# ML estimates for possibly hypothetical materials (not calculations)

Task: estimate the ML-r2SCAN+rVV10 result for CaF18NOP3 in P3.
Answer: electron effective mass m* 28 m_e

Task: estimate the ML-r2SCAN+rVV10 result for AsCd3Cl14I3P2 in P-62m.
Answer: electron effective mass m* 1.8 m_e